Estimates for ideal, clean interfaces

compound	method	remark	work of separation [J/m²]
Pm-3m FeNi3(100) on Pnma Ca2Sn(100)	ML-r2SCAN+rVV10	this method failed a lab check: work of separation	1.9
Pnma Cd2GeAs4(100) on P-3m1 Ge2Sb2Te5(0001)	ML-r2SCAN+rVV10	-	0.39
tetragonal PdHg(101)/hexagonal Si<sub>3</sub>N<sub>4</sub>(11-20) interface	ML-r2SCAN+rVV10	this method failed a lab check: work of separation	1.41
fluorite-type PrH<sub>2</sub>(111)/zircon-type HfSiO<sub>4</sub>(101) interface	ML-r2SCAN+rVV10	this method failed a lab check: work of separation	1.27
Pm-3m SmRh(111) on R-3m YOF(0001)	ML-r2SCAN+rVV10	this method failed a lab check: work of separation	0.84
P63/mmc Co(0001) on C2/m Lu2Si2O7(110)	ML-r2SCAN+rVV10	this method failed a lab check: work of separation	0.97
cubic FeSi(100)/antiperovskite Na<sub>3</sub>OCl(100) interface	ML-r2SCAN+rVV10	-	1.91
rhombohedral Ti<sub>2</sub>O<sub>3</sub>(01-12)/cubic antiperovskite K<sub>3</sub>AuO(100) interface	ML-r2SCAN+rVV10	this method failed a lab check: work of separation	0.69
orthorhombic Y<sub>3</sub>Ge<sub>5</sub>(011)/PbFCl-type LaSF(001) interface	ML-r2SCAN+rVV10	this method failed a lab check: work of separation	1.04
P63/mmc Hf3Al3C5(0001) on P63/mmc Cr2AlC(10-10)	ML-r2SCAN+rVV10	-	2.08
orthorhombic NiSi(111)/orthorhombic CaCl<sub>2</sub>(100) interface	ML-r2SCAN+rVV10	this method failed a lab check: work of separation	0.51
bcc Mo(100)/tetragonal FeGa<sub>3</sub>(001) interface	ML-r2SCAN+rVV10	this method failed a lab check: work of separation	4.02
fcc Au(110)/cubic CoAl<sub>2</sub>O<sub>4</sub>(100) interface	ML-r2SCAN+rVV10	this method failed a lab check: work of separation	1.24
hexagonal Al<sub>5</sub>C<sub>3</sub>N(0001)/orthorhombic PtF<sub>4</sub>(110) interface	ML-r2SCAN+rVV10	-	1.81
WC-type MoP(10-10)/perovskite GdScO<sub>3</sub>(001) interface	ML-r2SCAN+rVV10	this method failed a lab check: work of separation	1.39
orthorhombic IrSi(101)/hexagonal CrSi<sub>2</sub>(10-10) interface	ML-r2SCAN+rVV10	this method failed a lab check: work of separation	3.38
tetragonal V<sub>8</sub>N(110)/tetragonal Nd<sub>2</sub>O<sub>2</sub>Te(103) interface	ML-r2SCAN+rVV10	this method failed a lab check: work of separation	2.03
tetragonal InBi(102)/orthorhombic Cu<sub>3</sub>Sn(100) interface	ML-r2SCAN+rVV10	-	1.14
AlB2-type YSi<sub>2</sub>(11-20)/rhombohedral CrGeTe<sub>3</sub>(0001) interface	ML-r2SCAN+rVV10	this method failed a lab check: work of separation	0.66
CsCl-type TmTl(110)/bcc Nb(110) interface	ML-r2SCAN+rVV10	-	2.81
cubic ZrB<sub>12</sub>(100)/tetragonal Ba<sub>4</sub>Sb<sub>2</sub>O(001) interface	ML-r2SCAN+rVV10	this method failed a lab check: work of separation	1.56
Fm-3m ZrC(100) on P-3m1 CaCd2P2(10-11)	ML-r2SCAN+rVV10	this method failed a lab check: work of separation	0.96
rhombohedral Bi(01-12)/tetragonal NbAs(103) interface	ML-r2SCAN+rVV10	-	0.99
F-43m CuI(110) on P3221 SiO2(10-11)	ML-r2SCAN+rVV10	-	0.75
rhombohedral BaNiF<sub>6</sub>(11-20)/rhombohedral Bi<sub>2</sub>Se<sub>3</sub>(0001) interface	ML-r2SCAN+rVV10	-	0.22
bct Pa(110)/rock-salt PaAs(100) interface	ML-r2SCAN+rVV10	-	2.73
tetragonal Nb<sub>5</sub>Se<sub>4</sub>(100)/cubic ScAl<sub>3</sub>(110) interface	ML-r2SCAN+rVV10	-	1.25
hexagonal Ho(10-10)/L10 NbIr(101) interface	ML-r2SCAN+rVV10	-	3.67
tetragonal Ta<sub>3</sub>B<sub>2</sub>(100)/cubic C(111) interface	ML-r2SCAN+rVV10	this method failed a lab check: work of separation	5.43
tetragonal InBi(102)/orthorhombic Rb<sub>2</sub>PtS<sub>2</sub>(011) interface	ML-r2SCAN+rVV10	this method failed a lab check: work of separation	0.33
trigonal Ta<sub>2</sub>C(10-10)/cubic Xe(100) interface	ML-r2SCAN+rVV10	this method failed a lab check: work of separation	0.28
β′-TaRu(111)/α-Pt<sub>2</sub>Si(101) interface	ML-r2SCAN+rVV10	-	3.78